# Predictions of a model fitted to DFT for real and hypothetical materials

Calculations on a Sm-for-Cd substitution ($\mathrm{Sm_{Cd}}$) in tetragonal CdZnTe$_2$ (P$\bar{4}$m2, No. 115) with ML-HSE06 (remark: further charges may be stable; 4f levels left out) yield a donor level (0/+) above E$_v$ of 1.80 eV.

With ML-r2SCAN with HSE06 band edges, we obtain for an Al-for-Sr substitution ($\mathrm{Al_{Sr}}$) in orthorhombic Ba$_3$SrO$_4$ (Cmmm, No. 65) (remark: further charges may be stable) a donor level (0/+) above E$_v$ of 3.33 eV.

Calculations on Sb on Si's site in SiC (P3m1) with ML-r2SCAN with HSE06 band edges (remark: further charges may be stable) yield a donor level (0/+) above E$_v$ of 2.73 eV.

Calculations on Li on Zn's site in MgZnSeS (P3m1) with ML-HSE06 (remark: further charges may be stable) yield a donor level (0/+) above E$_v$ of 0.12 eV.

Calculations on an Er-for-Au substitution ($\mathrm{Er_{Au}}$) in rhombohedral AuOF (R$\bar{3}$, No. 148) with ML-r2SCAN with HSE06 band edges (remark: further charges may be stable; 4f levels left out) yield a donor level (0/+) above E$_v$ of 0.65 eV.

Calculations on a Mg interstitial ($\mathrm{Mg_{i}}$) in orthorhombic Ca$_6$MgZn$_3$Cd$_2$Te$_{12}$ (Pmn2$_1$, No. 31) with ML-r2SCAN with HSE06 band edges (remark: further charges may be stable) yield a donor level (0/+) above E$_v$ of 1.97 eV.

Calculations on a missing F atom ($\mathrm{v_{F}}$) in monoclinic YAgF$_4$ (Cm, No. 8) with ML-DD-RSH-CAM (remark: further charges may be stable) yield a donor level (0/+) above E$_v$ of 5.58 eV.

With ML-HSE06, we obtain for a missing As atom ($\mathrm{v_{As}}$) in orthorhombic NaZnAs (Imma, No. 74) (remark: further charges may be stable) a donor level (0/+) above E$_v$ of 0.87 eV.

Calculations on a missing Sr atom ($\mathrm{v_{Sr}}$) in orthorhombic SrAl$_4$O$_7$ (Pnma, No. 62) with ML-r2SCAN with HSE06 band edges (remark: further charges may be stable) yield a donor level (0/+) above E$_v$ of 0.58 eV.

With ML-r2SCAN with HSE06 band edges, we obtain for a Cl-for-Se substitution ($\mathrm{Cl_{Se}}$) in monoclinic FeSbSe (P2$_1$/c, No. 14) (remark: further charges may be stable) a donor level (0/+) above E$_v$ of 0.57 eV.

With ML-HSE06, we obtain for a Te-for-As substitution ($\mathrm{Te_{As}}$) in cubic GaAs (F$\bar{4}$3m, No. 216) (remark: further charges may be stable) a donor level (0/+) above E$_v$ of 1.40 eV.

With ML-HSE06, we obtain for a missing O atom ($\mathrm{v_{O}}$) in monoclinic Ca$_5$TeO$_4$ (C2/m, No. 12) (remark: further charges may be stable) a donor level (0/+) above E$_v$ of 1.62 eV.

With ML-HSE06, we obtain for a N-for-O substitution ($\mathrm{N_{O}}$) in hexagonal InAlO$_3$ (P6$_3$/mmc, No. 194) (remark: further charges may be stable) a donor level (0/+) above E$_v$ of 0.94 eV.

Calculations on F on Se's site in Ba3SeS2 (P-3m1) with ML-r2SCAN with HSE06 band edges (remark: further charges may be stable) yield a donor level (0/+) above E$_v$ of 2.91 eV.

With ML-r2SCAN+rVV10 with HSE06 band edges, we obtain for a Tm-for-H substitution ($\mathrm{Tm_{H}}$) in hexagonal LaHS (P$\bar{6}$m2, No. 187) (remark: further charges may be stable; 4f levels left out) a donor level (0/+) above E$_v$ of 2.27 eV.

Calculations on a missing O atom ($\mathrm{v_{O}}$) in hexagonal Sn$_5$Mo$_8$O$_{22}$ (P6$_3$/m, No. 176) with ML-DD-RSH-CAM (remark: further charges may be stable) yield a donor level (0/+) above E$_v$ of 1.70 eV.

Calculations on a Sb-for-Sn substitution ($\mathrm{Sb_{Sn}}$) in monoclinic BaSn$_2$O$_3$ (C2/c, No. 15) with ML-HSE06 (remark: further charges may be stable) yield a donor level (0/+) above E$_v$ of 1.28 eV.

Calculations on a W-for-Ta substitution ($\mathrm{W_{Ta}}$) in triclinic Bi$_7$Ta$_3$O$_{18}$ (P1, No. 1) with ML-r2SCAN with HSE06 band edges (remark: further charges may be stable) yield a donor level (0/+) above E$_v$ of 2.78 eV.

With ML-r2SCAN with HSE06 band edges, we obtain for interstitial Co in CdGeN2 (I-42d) (remark: further charges may be stable) a donor level (0/+) above E$_v$ of 2.01 eV.

Calculations on antisite Be on the Te sublattice ($\mathrm{Be_{Te}}$) in cubic MgBe$_3$Te$_4$ (P$\bar{4}$3m, No. 215) with ML-HSE06 (remark: further charges may be stable) yield a donor level (0/+) above E$_v$ of 1.39 eV.

With ML-DD-RSH-CAM, we obtain for a Fe-for-As substitution ($\mathrm{Fe_{As}}$) in tetragonal NbO(AsO$_4$) (P4/n, No. 85) (remark: further charges may be stable) a donor level (0/+) above E$_v$ of 1.44 eV.

Calculations on a Bi-for-Sn substitution ($\mathrm{Bi_{Sn}}$) in monoclinic Be$_2$Sn$_2$As$_3$P (C2, No. 5) with ML-HSE06 (remark: further charges may be stable) yield a donor level (0/+) above E$_v$ of 0.64 eV.

Calculations on a Sr interstitial ($\mathrm{Sr_{i}}$) in triclinic SrSnBi$_2$O$_6$ (P$\bar{1}$, No. 2) with ML-r2SCAN with HSE06 band edges (remark: further charges may be stable) yield a donor level (0/+) above E$_v$ of 3.09 eV.

Calculations on N on O's site in Ca4LaO(BO3)3 (Cm) with ML-DD-RSH-CAM (remark: further charges may be stable) yield a donor level (0/+) above E$_v$ of 2.07 eV.